* RbLiMnAt4 in I-4, #82: ML-r2SCAN+U+rVV10 mean electron effective mass 0.97 m_e
* BaNpS3 in Pnma, #62: ML-r2SCAN+rVV10 mean electron effective mass 3.4 m_e